Estimates from a network trained on simulations for known or invented materials.

When Ba1 Ca2 O7 S2 Zn6 in P-31c, No. 163 (T/K = 300) is calculated with ML-r²SCAN, the 100 × κC/(κP + κC) is 10.6.